* Sr₂TbNbO₆ (P6₃/m), Tb-site vacancy (VTb), in the growth that favours it most: ML-r²SCAN with HSE06 band edges (remark: further charges may be stable) formation energy for EF in the middle of the band gap 1.8 eV
* Ba4ZrIrO8 (Cmmm): ML-r2SCAN electron band mass 7 m₀
* 1L ZrNCl/PtTe: ML-r²SCAN+rVV10 with HSE06 band edges (remark: this method failed a lab check) φBn 0.3 eV
* 1L TiS₃/NiTe₂: ML-r²SCAN+rVV10 work of adhesion W_adh for rigid separation 0.3 J/m2
* Be2Ni5Hg4Pd12 (Pm): ML-r2SCAN enthalpy of formation -0.1 eV atom⁻¹
* Mn₃N (P6₃22): ML-PBEsol enthalpy of formation -0.2 eV atom⁻¹
* MgSnN2 (Pna21), Mg on Sn's site, in the growth that favours it most: ML-r²SCAN with HSE06 band edges (remark: further charges may be stable) formation energy for EF in the middle of the band gap 3.1 eV
* junction between ZnSe₀.₈₁₂₅S₀.₁₈₇₅ and GaAs on a (001) ZnSe substrate: ML-HSE06 with spin–orbit coupling (remark: this method failed a lab check) CBO (GaAs relative to ZnS₀.₁₈₇₅Se₀.₈₁₂₅) -0.1 eV
* YAs₁₅O₂₄ (Pm): ML-r2SCAN predicted VBM–CBM gap 3.3 eV
* Mg4AgAu3 (R-3m), (01-18) surface: ML-r2SCAN γ_surf 0.9 J/m2
* Ba₂Ti₃O₈ (C2/m), at 300 K: ML-r2SCAN kL (no isotope scattering) 2.0 W/m-K
* Ag(110) (Fm3̄m) on Ag₂O₃(110) (Fdd2): ML-r²SCAN+rVV10 with HSE06 band edges (remark: this method failed a lab check) φBn 0.3 eV
* K₂TiS₃(201̄) surface (C2/c): ML-r2SCAN VBM depth below vacuum 4.8 eV
* Zn₄P₂O (I4/mmm), neutral O-site vacancy (VO), O-rich: ML-r²SCAN+rVV10 formation energy E_f 4.1 eV
* ZrNi4Cu (F-43m): ML-r2SCAN bulk modulus K 197 GPa
* Cu₂GeTeO₂ (Imm2): ML-r2SCAN enthalpy of formation -0.7 eV atom⁻¹